Compound & Space group & System & Method & E_surf [J m⁻²] \\
\hline
Sn4Ga2Pd3 & P-3m1 & (0001) surface plane & ML-DFT (r2SCAN) & 0.52 \\